# Output of a DFT surrogate for real and hypothetical materials

Y5IrSe2S3 (space group R-3m) was studied in ML-DFT-r2SCAN, where its estimated band gap equals 0.00 eV.

the Cu6 Ge1 Zn5 (001) surface (space group P2/m) was studied in ML-r2SCAN+rVV10, where its work function equals 4.65 eV.

Within ML-RPBE, the Au8 Li2 Pt5 Zr5 (010) surface (space group P2/c) is found to have an adsorption energy of H by RPBE of -0.18 eV.

Po1 Se2 Te1 Zn4 (space group I-42m) was studied in ML-DFT-r2SCAN, where its estimated band gap equals 1.17 eV.

Ce1 F6 Pd1 (space group Fm-3m) was studied in ML-DFT-r2SCAN, where its shear modulus equals 20.2 GPa.

As3 La1 Sr3 (space group P213) was studied in ML-r2SCAN+rVV10, where its mean lattice thermal conductivity with one isotope of each element at 300 K by the Boltzmann equation in r2SCAN equals 1.58 W/(m K).

Within ML-r2SCAN+rVV10 with HSE06 band edges, the cubic ZrN (100)/rhombohedral Al2O3 (0001) interface (remark: this method failed a lab check) is found to have an electron barrier of 2.99 eV.

Ga1 H1 Li1 O5 P1 (space group P-1) was studied in ML-DFT-HSE06, where its estimated band gap equals 6.64 eV.